# A fitted model's guesses for possibly hypothetical materials

C₃NY₅ (P6₃/mmc) was studied in ML-r2SCAN, where its r2SCAN-BTE orientationally averaged lattice thermal conductivity at 300 K in the isotopically pure limit equals 4.0 W m⁻¹ K⁻¹.

Within ML-BEEF-vdW, on RPBE's structures, the (101̄) face of C₁₅CrTa₁₅Ti₂ (Cm) is found to have a BEEF-vdW hydrogen adsorption energy E_ads of -0.32 eV.

Within ML-r²SCAN+rVV10, AcFrS₂ (R3̄m) (calculated at 300 K) is found to have a lattice thermal conductivity κ_pure of isotopically pure material of 2.56 W m⁻¹ K⁻¹.

Ca5SiCO5 (I4/mmm) was studied in ML-r²SCANh, where its predicted bandgap equals 2.20 eV.

amorphous Ga21Si17Se62 was studied in ML-r²SCAN+D3 (remark: a learned potential made the glass), where its energy of formation equals -0.49 eV atom⁻¹.

Cs₃Np₂S₆U (C2/m) was studied in ML-r²SCAN+rVV10, where its enthalpy of formation equals -1.88 eV atom⁻¹.

Within ML-r2SCAN, Tm7P3S6 (P-31m) (temperature: 300) is found to have a r2SCAN-BTE orientationally averaged lattice thermal conductivity at 300 K in the isotopically pure limit of 5.8 W m⁻¹ K⁻¹.

Within ML-r2SCAN, Pd2RhPt (I4/mmm) is found to have a predicted bandgap of 0.00 eV.

Within an ML model of the study of adsorption in HSE06+D4 (starting from r²SCAN's structures), the (101) face of Sc₇Se₁₀ (Cc) is found to have an OH adsorption energy (HSE06+D4) of -1.40 eV.

Within ML-r²SCAN+rVV10 with HSE06 band edges, Fm-3m K2S(110) on Fm-3m CaF2(111) is found to have a hole barrier from K₂S into CaF₂ of 4.50 eV.

Sn on Ga's site in Sr2GaSiP (P21/m) was studied in ML-r²SCAN+rVV10 with HSE06 band edges (remark: further charges may be stable), where its (+/0) charge transition level above the VBM equals 0.37 eV.

BiPd₆V (P4/mmm) was studied in ML-r²SCAN, quasi-harmonic to first order, where its direction-averaged linear expansion coefficient α_L(300 K) computed with the r2SCAN functional equals 13.7 10⁻⁶/K.

tin(II) bromide (SnBr₂) (I4₁/acd) was studied in ML-r²SCAN+rVV10, where its predicted bandgap equals 2.51 eV.

hafnium barium silicon lanthanum oxide glass (Ba/(Hf+Ba+Si+La) = 0.18, Si/(Hf+Ba+Si+La) = 0.15, La/(Hf+Ba+Si+La) = 0.14) was studied in ML-r²SCAN+rVV10 (remark: a learned potential made the glass), where its formation energy E_f equals -3.57 eV atom⁻¹.

Within ML-HSE06 with spin-orbit coupling, Cd₆Nd₂S₉ (P31m) (remark: 4f levels left out) is found to have a predicted bandgap of 2.46 eV.

The (011̄) face of BaCuF₈PdSr (P1̄) (from the bulk band edges) was studied in ML-r2SCAN, where its VBM depth below vacuum equals 6.22 eV.

rhombohedral Al₂O₃ (0001)/orthorhombic CaNb₂O₄ (011) was studied in ML-r²SCAN+rVV10 with HSE06 band edges, where its hole barrier from Al₂O₃ into CaNb₂O₄ equals -4.48 eV.

The (101) face of AsF₆O₂Sb (P1̄) was studied in ML-r²SCAN+rVV10, where its VBM depth below vacuum equals 10.20 eV.

Within ML-HSE06 on a learned potential's paths, palladium diffusion via vacancies in La₂PdS₅ (P2₁) (ion charge: 2, path: the easiest) is found to have a diffusion barrier of 1.13 eV.

Within ML-r²SCAN+rVV10, zinc tin tungsten oxide glass (Sn/(Zn+Sn+W) = 0.28, W/(Zn+Sn+W) = 0.13) (remark: a learned potential made the glass) is found to have a material density of 6.29 g/cm³.

Within ML-r²SCAN with HSE06 band edges, ScRh₃ on top of Ge (110) (remark: this method failed a lab check) is found to have an E_c − E_F at the interface of 0.56 eV.

TiIr3 on InGaAs2(110) was studied in ML-r2SCAN, where its energy per unit interface area equals 0.93 J/m².

Ca₆La₂Sc (Pm) was studied in ML-r2SCAN, where its ħω_p equals 1.25 eV.

Within ML-r2SCAN, the (110) surface of HgGa2SiAs4 (I-42m) is found to have a surface energy σ of 0.60 J/m².